ML estimates.

When Hf2Se3S in No. 31 is calculated with ML-r²SCAN+rVV10, the estimated band gap is 0.89 eV. When the (120) surface of K3B5O8(OH)2 in Fdd2 is calculated with ML-DFT (r2SCAN), the ionization potential is 4.99 eV. We ran ML-r²SCAN+rVV10 on a-SnO2-ZrO2-ZnO (molar ratio 62:30:8) (remark: a learned potential made the glass) and found that its formation energy is -2.31 eV/atom. We ran ML-DFT (r2SCAN) on CdLi2SrNa6F12 in No. 75 and found that its electron effective mass is 0.68 m_e. We ran ML-r²SCAN, quasi-harmonic to first order on CaIr6B4 in P6/mmm and found that its mean linear thermal expansion at 300 K by r2SCAN is 6.3 10⁻⁶/K. We ran ML-r²SCAN+rVV10 with HSE06 band edges on Cr_Mg in Cd3MgTe4 in No. 38 (in the growth that favours it most) (remark: further charges may be stable) and found that its formation energy with Fermi level in mid gap is 0.90 eV. When a β-(AlxGa1−x)2O3 (x = 0.375)/β-(InxGa1−x)2O3 (x = 0.125) heterostructure, (001) orientation, at the in-plane lattice constant of β-Al0.75Ga1.25O3 is calculated with an ML model of a dielectric-dependent hybrid with spin–orbit coupling (remark: this method failed a lab check), the electron barrier from the first layer into the second is -0.89 eV. When LuBa on amorphous Al2O3 is calculated with ML-DFT (r2SCAN) (remark: a learned potential made the glass; this method failed a lab check), the effective work function is 3.25 eV. When the (0001) face of ScAg2LuO4 in No. 164 is calculated with ML-DFT (r2SCAN), the ionization potential is 4.32 eV. When I-42d CuInS2(110) on C2/c LuNbO4(010) is calculated with ML-r²SCAN+rVV10 with HSE06 band edges, the valence offset (film less substrate) is 3.24 eV. When TiTlKF6 in No. 149 is calculated with ML-hybrid DFT (HSE06), the estimated band gap is 5.26 eV. We ran ML-r²SCAN+rVV10 on Tl5Rb7Br8Cl4 in No. 12 and found that its bulk modulus is 16.9 GPa. When neutral v_Cd in Cd2V4PO14 in No. 55 (Cd-rich) is calculated with ML-DFT (r2SCAN), the formation energy is 2.82 eV. We ran ML-DFT (r2SCAN) on PtSr2As2 in No. 12 and found that its bulk modulus is 59 GPa. We ran ML-DFT (r2SCAN) on Sn49Ga7Zn8Ba16 in No. 115 and found that its plasma frequency is 2.58 eV. When the (001) face of Au2ScB2 in No. 139 is calculated with an ML model of the study of adsorption in HSE06 (starting from r²SCAN's structures), the adsorption energy of HCOO by HSE06 is -0.89 eV. We ran ML-DFT (r2SCAN) on LiGa5Sb3S12 in C2/m and found that its electronic permittivity is 6.85. When Cd and In on each other's sites in InCdSbTe in No. 160 (charge: 0) is calculated with ML-r²SCAN+rVV10, the energy to exchange two nearby atoms is 0.35 eV. When a-TeO2-HfO2-Ta2O5-BaO (molar ratio 55.2:28.7:10.5:5.5) is calculated with ML-r²SCAN with HSE06's shift (remark: a learned potential made the glass; this method failed a lab check), the estimated Tauc gap is 3.91 eV. When a Si1−xGex (x = 0.65625)/MgS1−xTex (x = 0.0625) heterostructure, (001) orientation, at the in-plane lattice constant of GaAs is calculated with ML-HSE06 with spin–orbit coupling (remark: this method failed a lab check), the electron barrier from the first layer into the second is 0.42 eV. We ran ML-DFT (r2SCAN) on the (01-12) face of Co17Hf2 in No. 166 and found that its adsorption energy of H2O by r2SCAN is -0.92 eV. When a-SiO2-Al2O3-Ta2O5 (molar ratio 83.7:14.5:1.7) is calculated with ML-hybrid DFT (HSE06) (remark: a learned potential made the glass), the estimated gap with tail states is 5.76 eV. We ran ML-DFT (r2SCAN) on SnSc2Te3Se in No. 160 (remark: without LO-TO splitting) and found that its highest zone-center phonon is 244 cm-1. We ran ML-DFT (r2SCAN) on MgZnGeS2O2 in Imma (at 300 K) and found that its isotopically pure lattice thermal conductivity is 10.4 W/(m K). When Rh8Mo2Sn in No. 12 is calculated with ML-DFT (r2SCAN), the estimated band gap is 0.00 eV. When rhombohedral antimony triiodide (0001) covered by hexagonal gallium nitride (10-10) is calculated with ML-r²SCAN+rVV10 (remark: this method failed a lab check), the work of separation is 0.38 J/m². We ran ML-DFT (r2SCAN) on the crystalline HfV/a-Al2O3 interface (remark: a learned potential made the glass) and found that its unrelaxed work of separation is 3.96 J/m². We ran ML-r²SCAN+rVV10 on scheelite-type calcium tungstate (101) covered by monoclinic hafnium triselenide (001), coincidence cell 4 (remark: this method failed a lab check) and found that its work of separation is 0.33 J/m². We ran ML-DFT (r2SCAN) on Y19TiGe2PdAu15 in P-1 and found that its shear modulus is 30.6 GPa. We ran ML-hybrid DFT (HSE06) on a-Si0.81Y0.19O1.46N0.3 (remark: a learned potential made the glass) and found that its estimated gap with tail states is 4.86 eV. We ran ML-DFT (r2SCAN) on the largely disordered Zr3Ni/a-HfO2 interface (remark: a learned potential made the glass) and found that its unrelaxed work of separation is 3.86 J/m². When WMn2BaO6 in No. 2 (at 300 K) is calculated with ML-r²SCAN+U, the isotopically pure lattice thermal conductivity is 1.64 W/(m K).